Surrogate-model predictions

Within surrogate HSE06, Ti occupying one Hf site and one P atom in place of a host O atom side by side in monoclinic HfO2 (remark: shallow levels aren't counted) is found to have a transition level below conduction band (-2/-3) of 0.04 eV.